Within ML-r2SCAN+rVV10 with HSE06 band edges, Sn(100) bonded to Si3N4(10−10) (β-silicon nitride type) is found to have an electron barrier of 3.48 eV.